compound; symmetry; system; theory; remark; result
ordered Na₀.₅Li₀.₅Te₀.₅Se₁.₅; P2₁/m; -; ML-r²SCAN+rVV10; -; conduction-band effective mass 0.30 m_e
V₂Nb₂C₃; C2/m; -; ML-r2SCAN; -; predicted band gap 0.00 eV
MnCuFr₂Cl₆; P4₃32; -; ML-HSE06; -; predicted band gap 1.23 eV
TiPb₄O₆; Cc; Sn_Pb; an ML model of the study of a defect (r²SCAN, against HSE06's band edges, with one trapped carrier's self-interaction removed); further charges may be stable; E_form (mid-gap Fermi level, growth conditions favoring the defect) 0.60 eV
CrVO4-type indium vanadate; -; Ni_In; ML-HSE06; further charges may be stable; acceptor level (0/−) above Ev 1.27 eV
IrCo₂; C2/m; (101) face; ML-r2SCAN; -; surface energy γ 2.30 J/m2
AlSi₄Ag₄B₃S₁₆; Cc; V_Ag; ML-HSE06; further charges may be stable; acceptor level (0/−) above Ev 0.35 eV
Re(0001)/YAlO₃(100) (orthorhombic perovskite structure) interface; -; -; ML-r²SCAN+rVV10 with HSE06 band edges; -; Schottky barrier to the conduction band 3.21 eV
CoNdC; Pmmm; -; ML-r²SCAN, quasi-harmonic to first order; -; direction-averaged linear expansion coefficient αL(300 K) computed with the r2SCAN functional 6.1 ppm/°C
SrCaP10; Pna21; -; ML-r²SCAN+rVV10; -; bulk modulus B 41.4 GPa
As₂Ga₄O₁₀; P2₁2₁2; -; ML-r²SCAN+rVV10; -; formation enthalpy -1.77 eV atom⁻¹
SnHgAg₂S₄; I-4; Sb_Sn; ML-r²SCAN with HSE06 band edges; further charges may be stable; donor level (+/0) above Ev 1.01 eV
Pd₆Mg₃O₁₁; P-3m1; Mg vacancy (V_Mg) diffusion, ion charge: 2, path: the easiest; ML-r²SCAN on a learned potential's paths; -; migration barrier 1.27 eV
InAgHfMg; Pm-3m; (111) face; ML-r2SCAN; -; work function 4.02 eV
SiGe2Te2S4; C2; -; ML-HSE06; -; predicted band gap 1.98 eV
Ti₃Pd₅ contact on O-terminated diamond(001); -; -; ML-r²SCAN with HSE06 band edges; this method failed a lab check; Schottky barrier to the conduction band 2.77 eV
Li6O(PO4)Br; F-43m; -; ML-HSE06; -; electronic contribution to the dielectric constant 2.66
Zn₅Au₄Sr₂; Fmmm; -; ML-PBEsol; -; shear modulus of elasticity 27.0 GPa
NaF(100)/HfC(100) stack; -; -; ML-r²SCAN+rVV10; this method failed a lab check; work of separation 0.55 J/m2
MgNi3Sn2; P6mm; -; ML-PBEsol; -; shear modulus of elasticity 53 GPa
Li8Sn4Fe4Al4As11P; R3m; -; ML-r2SCAN; -; predicted band gap 0.11 eV
ZnKAsS₃; P1; -; ML-r2SCAN; without LO-TO splitting; highest-frequency Γ mode without LO–TO splitting 393 cm^-1
BiAl3Te3; Cmmm; -; ML-r²SCAN+rVV10; -; hole effective mass 0.51 m_e
boron disulfide (BS₂); R-3; (11-20) face; ML-r²SCAN+rVV10; -; VBM depth below vacuum 6.01 eV